Values estimated by a neural network for real and hypothetical materials (not simulated directly):

When Ni2GaAg3 (C222_1) is calculated with ML-r²SCAN, the reflectivity for light of wavelength 633 nm is 60.3 %.